Predictions of a model fitted to DFT (not calculations):

Formula & Functional & Remark & Formation energy E$_f$ [eV/atom] \\
\hline
amorphous Ge37Si9Te54 & ML-r²SCAN+D3 & a learned potential made the glass & 0.06 \\
a-Si–Al–La–O–N (25.2 at.% Si, 12.6 at.% Al, 1.6 at.% La, 38.2 at.% O and 22.4 at.% N) & ML-DFT-r2SCAN & a learned potential made the glass & -2.25 \\
non-crystalline Si$_{0.6}$Ta$_{0.24}$Al$_{0.16}$O$_{1.384}$N$_{0.437}$ & ML-DFT-r2SCAN & a learned potential made the glass & -2.41 \\
amorphous Si66Ta17Zn17 oxynitride with 13% N & ML-DFT-r2SCAN & a learned potential made the glass & -2.52 \\
non-crystalline Si$_{56}$Ga$_{14}$S$_{30}$ & ML-r²SCAN+D3 & a learned potential made the glass & -0.36 \\
amorphous As15Si9Se60S16 & ML-r²SCAN+D3 & a learned potential made the glass & -0.10 \\
non-crystalline 69.1SrO–21.2Sc$_2$O$_3$–9.7SiO$_2$ (mol%) & ML-DFT-r2SCAN & a learned potential made the glass & -3.20 \\
amorphous Si56Ta44 oxide & ML-DFT-r2SCAN & a learned potential made the glass & -2.92 \\